Neural-network predictions for known or invented materials (not first-principles results).

ML-DFT (r2SCAN) run on tetragonal KMnSb2 (space group P4/nmm) finished: largest atom-resolved magnetic moment = 4.1 Bohr magnetons
ML-DFT (r2SCAN) run on Ni5Zr (space group C2/m) finished: largest atom-resolved magnetic moment = 0.40 Bohr magnetons